Approximate values: calculated results with some random noise added.

We report the approximate HSE complex binding energy (isolated defects minus complex) for (Al_Si–P_Si)′′′′ formed from Al_Si′ + P_Si′′′ for an Al–P defect pair (AlSi–PSi) in zircon-type HfSiO4 (remark: Al_Si–P_Si(-4) has rearranged away from the named sites; some electrons of Al_Si–P_Si(-4) may be the host's own; some electrons of P_Si(-3) may be the host's own) as about -1.23 eV.
We consider a La–H defect pair (La_Zr–H_i) in zircon (ZrSiO4), for which the approximate HSE complex binding energy (isolated defects minus complex) for (La_Zr–H_i)^{••} formed from La_Zr^{•} + H_i^{•} is 0.4 eV.
Approximate HSE | Cd on In's site next to Zn on In's site in zinc-blende InP (F-43m) (remark: the host may rearrange around Cd_In–Zn_In(0)) | complex binding energy (isolated defects minus complex) for E_F at the VBM | -0.1 eV
The table lists the approximate r²SCAN complex binding energy (isolated defects minus complex) for (V_Si–V_Si)^{×} formed from V_Si^{×} + V_Si^{×} for a silicon divacancy (VSi–VSi) in 4H-SiC (remark: v_Si–v_Si(0) can rearrange into a lower defect; v_Si can rearrange into a lower defect) as about 0.3 eV.
The entry for a Ga–Sc defect pair (GaHf–ScHf) in monoclinic HfZrO4 (Pc, No. 7, ordered alloy phase) (remark: Ga_Hf–Sc_Hf(-4) can rearrange into a lower defect; some electrons of Ga_Hf–Sc_Hf(-4) may be the host's own; the host may rearrange around Ga_Hf–Sc_Hf(-4); some electrons of Ga_Hf(-3) may be the host's own; the host may rearrange around Ga_Hf(-3)) records the approximate HSE complex binding energy (isolated defects minus complex) for (Ga_Hf–Sc_Hf)′′′′ formed from Ga_Hf′′′ + Sc_Hf′ as -0.7 eV.
The entry for a C–Fe defect pair (C_Si–Fe_i) in diamond cubic Si (Fd-3m, No. 227) records the approximate HSE complex binding energy (isolated defects minus complex) for (C_Si–Fe_i)^{•} formed from C_Si^{×} + Fe_i^{•} as 0.13 eV.
With the approximate HSE functional, the complex binding energy (isolated defects minus complex) for E_F at midgap for a W–O defect pair (W_Hf–O_i) in monoclinic HfZrO4 (Pc, No. 7, ordered alloy phase) works out to 1.0 eV.
Based on approximate HSE, the complex binding energy (isolated defects minus complex) for (Hf_Y–V_Y)^{••} formed from Hf_Y^{•} + V_Y^{•} for Hf on Y's site next to a vacancy of Y in cubic Y2O3 (Ia-3) (remark: the host may rearrange around Hf_Y–v_Y(+2); the host may rearrange around v_Y(+1)) is estimated at 0.4 eV.
Based on approximate HSE, the complex binding energy (isolated defects minus complex) for E_F at midgap for a Mg–Y defect pair (MgZr–YZr) in monoclinic ZrO2 (P21/c, No. 14) is estimated at -0.36 eV.
Q: What is the approximate HSE complex binding energy (isolated defects minus complex) for E_F at midgap for a Cl–N defect pair (ClSe–NSe) in zinc-blende ZnSe? A: 0.49 eV.
Approximate HSE complex binding energy (isolated defects minus complex) for E_F at the CBM for an O–vacancy defect pair (OS–VW) in tungstenite (WS2) (P63/mmc, No. 194) (remark: O_S–v_W(-3) may not be converged; v_W(-3) may not be converged): 0.48 eV.
For Ca on Ga's site next to P on N's site in wurtzite GaN (P63mc) (remark: Ca_Ga–P_N can rearrange into a lower defect), approximate HSE gives the complex binding energy (isolated defects minus complex) for (Ca_Ga–P_N)′ formed from Ca_Ga′ + P_N^{×} as -0.45 eV.
The approximate r²SCAN data give the complex binding energy (isolated defects minus complex) for (Ge_Zr–Hf_Zr)^{×} formed from Ge_Zr^{×} + Hf_Zr^{×} for Ge on Zr's site next to Hf on Zr's site in monoclinic ZrO2 (P21/c) as 0.55 eV.
